Estimates, from a fitted model

# ML-estimated Debye characteristic temperature [K]; ML-estimated average atomic volume [Å³/atom]; ML-estimated thermal conductivity κ [W/m·K]; ML-estimated formation enthalpy [eV/atom]; ML-estimated bulk modulus [GPa]
CrGeO$_{3}$: 528 11.15 8 -2.1 130
Mn$_{0.2}$Sn$_{0.8}$Ge$_{2}$: 270 21.8 12 0.02 69
TbCu0.291Ag0.679Sb2: 222 23.7 17 -0.70 72
La$_{9}$Sn$_{4}$: 192 33.6 1.9 -0.68 46
Nb$_{0.29}$Zr$_{0.71}$: 184 21.7 12 -0.05 100
Ca0.4Ba0.6O: 359 18.13 2.4 -3.0 90
Ti$_{0.93}$V$_{0.07}$C: 916 10.44 32 -0.9 250
Tl$_{6}$CoCl$_{8}$: 132 29.5 0.43 -1.1 21
YNaSe$_{2}$: 267 25.4 3.1 -1.9 41
Nd$_{0.1}$Gd$_{0.9}$: 171 33.1 6.2 -0.10 36
LiAuC$_{10}$N$_{14}$: 249 14.15 4.1 0.40 19
Cr$_{6.55}$Ni$_{6.45}$: 522 11.46 49 0.02 190
ScPt$_{2.95}$Ir$_{0.05}$: 311 15.50 26 -1.0 220
Ta$_{2}$Zr$_{3.2}$Si$_{0.8}$: 287 19.71 13 -0.40 140
SmAs2Pd2: 257 18.24 19 -0.9 100
Ca$_{0.985}$Ba$_{0.0067}$Sr$_{0.0003}$VO$_{2.91}$: 641 10.86 2.9 -3.0 170
LaRuO4Si2: 466 13.41 4.2 -2.6 130
ZrFeAs: 375 15.46 5.9 -0.8 150
Si2BPH9: 294 11.76 2.5 -0.06 11
YNiAsO: 308 15.48 4.1 -2.0 110
Ba$_{0.92}$Ni$_{4}$Sb$_{5.49}$Sn$_{6.51}$: 266 23.1 17 -0.32 80
ZnSb$_{2}$F$_{12}$: 267 13.62 1.9 -2.4 24
NdIr$_{0.8}$GeRh$_{0.2}$: 265 19.91 4.3 -0.9 130
Ge3Rh2: 340 15.71 11 -0.47 150